Source of all values: a machine-learned model estimating the named method's output, not calculations or measurements. Some random noise has been added.

Next is the Rh(111)-on-Ni2B(101) (CuAl2 structure) interface carrying H at an areal density of 7.1 nm^-2 (remark: not checked against measurements), where estimated r2SCAN puts the interfacial work of separation at 2.89 J/m².
Modelling a cluster of two Ge and two Al substituted next to a vacancy in Si with estimated HSE06, one finds that the total neutral-cluster binding energy is 3.51 eV.
Entry for the S_Si substitutional defect where TiSi meets SiGe(110) (remark: an idealized interface): estimated r2SCAN segregation energy (best interface site versus semiconductor bulk, negative values favour pile-up) = -2.35 eV.
When one Zn atom in place of a host Si atom in the interfacial region of amorphous Y0.8Sr0.2O1.4/Si(001) (remark: an idealized interface; a learned potential made the glass) is treated with estimated r2SCAN, the dopant segregation energy (positive if the dopant prefers the semiconductor interior to every interface site) is about -0.4 eV.
Evaluating the work of separation (relaxed, with the impurity staying on whichever surface gives the lower energy) for Ir(111)/delafossite-type PtCoO2(11-20) with F at a coverage of 0.39 ML between film and substrate (remark: this method has passed no lab check, and failed one on pairs that react) with estimated r2SCAN+rVV10 gives 1.7 J/m2.
If you need the neutral-pair binding energy for Sr at a site normally held by Ge immediately neighbouring vanadium at a site normally held by Ge in Ge (Fd-3m), estimated HSE06 gives 2.4 eV.
For a system consisting of a defect pair in fluorite CaF2 with a single Sr atom replacing Ca next to one Re atom in place of a host Ca atom, the estimated HSE06 binding energy (energy released when two neutral defects form a neutral pair) is 1.1 eV.
In estimated HSE06, the association energy (energy released on pairing, with all species neutral) associated with the Co_i defect and the Si_O substitutional defect side by side in Cu2O is 2.3 eV.
Going by estimated HSE06, the interstitial trapping energy for a dopant-vacancy complex of composition Zn2V in Si (Fd-3m) with Li at an interstitial site attached (remark: all defects neutral) should be 1.36 eV.
Estimated HSE06 neutral-pair binding energy for Ba occupying one Ge site with an extra Cu atom between lattice sites as its nearest neighbour in Ge (Fd-3m): about 2.1 eV.
Based on estimated HSE06, the pair binding energy for a single Li atom replacing Zr immediately neighbouring one Y atom in place of a host Zr atom in monoclinic ZrO2 (remark: all defects neutral) is estimated at -0.50 eV.
The value we adopt for the estimated HSE06 binding energy (drop in energy from two distant neutral defects to one neutral pair) of the Pt interstitial and an extra Fe atom between lattice sites side by side in LaAlO3 is 0.8 eV.
Estimated r2SCAN+rVV10 predicts the relaxed work of separation for an overlayer of Nb(110) on TiAl-ended antiperovskite-type Ti3AlC(111) with B at a dose of 4.4e14 cm^-2 at the buried interface (remark: this method has passed no lab check, and failed one on pairs that react) to be about 5.03 J/m2.
